Estimated by a model fitted to DFT

Calculations on a defect pair of substitutional Ga on the Si site and a Cr interstitial defect in 4H-SiC (space group P63mc) with ML-predicted DFT-HSE06 (remark: shallow levels aren't counted) yield a transition level below conduction band (+1/0) of 1.54 eV. With surrogate DFT-HSE06, we obtain for a defect pair of substitutional C on the Al site and substitutional Li on the Al site in α-Al2O3 a binding energy (positive if they attract) (C_Al(-1) + Li_Al(-2) → C_Al–Li_Al(-3)) of -0.25 eV. With ML-DFT-HSE06, we obtain for a defect pair of substitutional In on the Ga site and a N interstitial defect in GaAs (remark: shallow levels aren't counted) a transition level below conduction band (+1/0) of 1.06 eV. Calculations on a defect pair of substitutional P on the O site and substitutional Zn on the Si site in low quartz (SiO2) with surrogate DFT-HSE06 (remark: shallow levels aren't counted) yield a transition level below conduction band (-1/-2) of 2.31 eV. Calculations on Sn_i diffusion in orthorhombic Si2N2O (q = +2) with ML-estimated DFT-r2SCAN yield a migration barrier of 0.92 eV. With ML-estimated DFT-HSE06, we obtain for a defect pair of Ga at a substitutional site and P at a substitutional site in Si a binding energy (positive if they attract) (between neutral defects) of 1.93 eV. With surrogate DFT-r2SCAN, we obtain for vacancy-mediated Ru diffusion on the Nb sublattice in Nb a migration barrier of 1.66 eV. With ML-estimated DFT-HSE06, we obtain for Cu on Ga's site next to F on N's site in wurtzite GaN (space group P63mc) (remark: shallow levels aren't counted) a transition level above valence band (+1/0) of 0.72 eV. Calculations on a defect pair of substitutional Ga on the Hf site and substitutional Re on the Zr site in ordered Hf0.5Zr0.5O2 (space group Pc) (alloy with ordered site occupancy) with surrogate DFT-HSE06 (remark: shallow levels aren't counted) yield a transition level above valence band (-3/-4) of 5.24 eV. Calculations on a defect pair of substitutional Li on the La site and substitutional Ta on the La site in A-type La2O3 with surrogate DFT-HSE06 yield a binding energy (positive if they attract) (between neutral defects) of 7.12 eV. Calculations on a defect pair of substitutional Be on the Al site and substitutional Na on the Al site in AlN with surrogate DFT-HSE06 yield a binding energy (positive if they attract) (Be_Al(0) + Na_Al(+1) → Be_Al–Na_Al(+1)) of 0.82 eV. Calculations on H_i diffusion in β-Ga2O3 (q = -1) with surrogate DFT-r2SCAN yield a migration barrier of 0.9 eV. With ML-DFT-HSE06, we obtain for a defect pair of substitutional B on the Ga site and a Ga vacancy in InGaZnO4 (space group P2/m) (alloy with ordered site occupancy) a binding energy (positive if they attract) (between neutral defects) of 0.5 eV. Calculations on a defect pair of substitutional Cl on the O site and substitutional Zn on the In site in bixbyite In2O3 with estimated DFT-HSE06 yield a binding energy (positive if they attract) (Fermi level at the conduction band's bottom) of 1.1 eV. With ML-predicted DFT-HSE06, we obtain for a defect pair of an Y vacancy and a Mn interstitial defect in bixbyite Y2O3 a binding energy (positive if they attract) (v_Y(-3) + Mn_i(+1) → v_Y–Mn_i(-2)) of 2.47 eV. Calculations on Cd on Hf's site next to Lu on Hf's site in monoclinic HfO2 (space group P21/c) with estimated DFT-HSE06 (remark: shallow levels aren't counted) yield a transition level above valence band (0/-1) of 0.84 eV.